Estimates, from a fitted model

Chapter 3 focuses on Cu$_{1.9}$Zn$_{0.1}$O, with an ML-estimated band gap energy of 2.73 eV.
RT ML-estimated band gap of BiLaSTeO: 0.41 eV